These calculated values have been blurred a little, so none is exact.

Note that the approximate DFT-HSE06 bulk-to-interface segregation energy ΔE_seg (GaSb bulk reference) for substitutional Se on the Sb site at the InAs/GaSb(001) interface (1.33×10¹⁴ per cm²) is about -0.3 eV.
Entry for N in place of Ge or Si at the interface of Ge on Si0.25Ge0.75(001) (1.59×10¹⁴ per cm²) (remark: another sort of site lies lower; the alloy is an ordered stand-in): approximate DFT-HSE06 bulk-to-interface segregation energy ΔE_seg (Si0.25Ge0.75 bulk reference) = about 0.00 eV.
The bulk-to-interface segregation energy ΔE_seg (GaN bulk reference) that approximate DFT-HSE06 assigns to interfacial In occupying Al or Ga lattice sites in the Al0.25Ga0.75N/GaN(0001) heterostructure (2.85×10¹⁴ per cm²) is -0.1 eV.
Approximate DFT-HSE06 | substitutional Bi on Ge or Si sites at the Si0.5Ge0.5/Ge(001) interface (1.55×10¹⁴ per cm²) (remark: the alloy is an ordered stand-in) | bulk-to-interface segregation energy ΔE_seg (Si0.5Ge0.5 bulk reference) | about 0.0 eV
The bulk-to-interface segregation energy ΔE_seg (In0.5Al0.5As bulk reference) obtained with approximate DFT-r2SCAN for substitutional Se on the As site at the In0.5Al0.5As/In0.5Ga0.5As(001) interface (1.44×10¹⁴ per cm²) is about -0.11 eV.
Within the approximate DFT-r2SCAN approximation, the energy of segregation from the germanium interior to the interface for Sb incorporated on Ge or Si sites at the boundary between the Ge layer and the underlying Si(111) (1.95×10¹⁴ per cm²) takes the value about -0.2 eV.
For Bi incorporated on Ge or Si sites at the boundary between the Ge layer and the underlying Si(110) (1.59×10¹⁴ per cm²), we find the approximate DFT-r2SCAN energy of segregation from the silicon interior to the interface to be about -0.05 eV.
Within the approximate DFT-r2SCAN approximation, the bulk-to-interface segregation energy ΔE_seg (Al0.25Ga0.75N bulk reference) for interfacial Be occupying Al or Ga lattice sites in the Al0.25Ga0.75N/GaN(0001) heterostructure (0.95×10¹⁴ per cm²) takes the value -0.22 eV.
The approximate DFT-r2SCAN data give the bulk-to-interface segregation energy ΔE_seg (GaN bulk reference) for Al in place of Ga or In at the interface of In0.25Ga0.75N on GaN(0001) (0.71×10¹⁴ per cm²) as about -0.07 eV.
Next is Sb incorporated on Ge or Si sites at the boundary between the Ge layer and the underlying Si(110) (1.59×10¹⁴ per cm²), where approximate DFT-r2SCAN puts the energy of segregation from the germanium interior to the interface at about -0.08 eV.
The entry for interstitial Cl at the Si/Si0.75Ge0.25(001) interface (0.83×10¹⁴ per cm²) (remark: the alloy is an ordered stand-in) records the approximate DFT-r2SCAN bulk-to-interface segregation energy ΔE_seg (Si0.75Ge0.25 bulk reference) as -0.1 eV.
We consider Sb incorporated on Ge or Si sites at the boundary between the Ge layer and the underlying Si(111) (1.95×10¹⁴ per cm²), for which the approximate DFT-r2SCAN energy of segregation from the germanium interior to the interface is -0.21 eV.
In approximate DFT-r2SCAN, the bulk-to-interface segregation energy ΔE_seg (In0.5Al0.5P bulk reference) associated with Fe substituting for Al, Ga or In at the In0.5Al0.5P/In0.5Ga0.5P(001) interface (1.55×10¹⁴ per cm²) is -0.08 eV.
The table lists the approximate DFT-HSE06 energy of segregation from the silicon interior to the interface for S incorporated on Ge or Si sites at the boundary between the Ge layer and the underlying Si(001) (1.69×10¹⁴ per cm²) as about 0.04 eV.
